Surrogate-model predictions

Rb2Se(111) covered by Dy(0001); ML-r2SCAN+rVV10 (remark: this method failed a lab check: work of separation); interface separation energy: 0.5 J/m2
I222 Ag2BaSnSe4(001) on P63mc CdSe(11-20); ML-r2SCAN+rVV10; interface separation energy: 0.63 J/m2
NiAl(110) bonded to O-terminated PdCoO2(0001) (delafossite structure); ML-r2SCAN+rVV10 (remark: this method has passed no lab check, and failed one on pairs that react); work of interfacial separation per unit area: 3.74 J/m2
monoclinic Ga2O3(100) covered by HfSi2(021); ML-r2SCAN+rVV10 (remark: this method failed a lab check: work of separation); interface separation energy: 0.55 J/m2
SrCN2(01-12) covered by LaMg(110); ML-r2SCAN+rVV10 (remark: this method failed a lab check: work of separation); interface separation energy: 1.09 J/m2
Ti3AlN(100) covered by Y2C3(100); ML-r2SCAN+rVV10; interface separation energy: 2.45 J/m2
Sc5Si3(0001) covered by In(110); ML-r2SCAN+rVV10; interface separation energy: 2.16 J/m2
NiAs(10-10) covered by Mo5Ge3(110); ML-r2SCAN+rVV10; interface separation energy: 2.81 J/m2